# Estimates from a network trained on simulations

Compound, Space group, Case, Method, Formation enthalpy [eV]
Hf5S8, "P-1, triclinic", "neutral Hf vacancy, Hf-rich", ML-r2SCAN, 1.5